# Learned estimates of DFT results for real and hypothetical materials (not calculations)

compound	space group	case	theory	remark	result
Ca4Ge3Te4RuO24	P312	Ge on Te's site, in the growth that favours it most	ML-r2SCAN with HSE06 band edges	further charges may be stable	formation energy with Fermi level in mid gap 2.1 eV
ordered Ga0.5Al0.5P	P-4m2	point defect P(i), at the defect's most favorable μ limit	ML-r2SCAN with HSE06 band edges	further charges may be stable	formation energy with Fermi level in mid gap 3.5 eV
Na2PdC2	P-3m1	Pd-site Ho, growth conditions most conducive to defect formation	ML-r2SCAN with HSE06 band edges	further charges may be stable	formation energy with Fermi level in mid gap 3.5 eV
Te2S	P63mc	P on S's site, in the growth that favours it most	ML-r2SCAN+rVV10 with HSE06 band edges	further charges may be stable	formation energy with Fermi level in mid gap 1.2 eV
Sb2S3	R-3m	point defect O(S), at the defect's most favorable μ limit	ML-r2SCAN+rVV10 with HSE06 band edges	further charges may be stable	formation energy with Fermi level in mid gap 0.6 eV
ZrTaNbO7	Cc	point defect Ti(Ta), at the defect's most favorable μ limit	ML-r2SCAN with HSE06 band edges	further charges may be stable	formation energy with Fermi level in mid gap 0.5 eV
PbGa2O4	Ama2	point defect In(Pb)	an ML model of the study of a defect (r2SCAN, against HSE06's band edges)	further charges may be stable	defect's formation energy in mid-gap, under the growth that favours it 1.3 eV
Ra4Ta2O9	P-3c1	point defect K(Ra)	an ML model of the study of a defect (r2SCAN, against HSE06's band edges)	further charges may be stable	defect's formation energy in mid-gap, under the growth that favours it -0.7 eV
Ba3In2TeO9	P-3m1	Te on O's site, in the growth that favours it most	ML-r2SCAN with HSE06 band edges	further charges may be stable	formation energy with Fermi level in mid gap 3.7 eV
Ga2Te5	I4/m	point defect F(Te), at the defect's most favorable μ limit	ML-r2SCAN+rVV10 with HSE06 band edges	further charges may be stable	formation energy with Fermi level in mid gap 1.5 eV
GaAlO3	R-3	interstitial H	an ML model of the study of a defect (r2SCAN, against HSE06's band edges, with one trapped carrier's self-interaction removed)	further charges may be stable	defect's formation energy in mid-gap, under the growth that favours it 1.2 eV
Bi2Ti4O11	C2/c	point defect N(O), at the defect's most favorable μ limit	ML-r2SCAN with HSE06 band edges	further charges may be stable	formation energy with Fermi level in mid gap 2.8 eV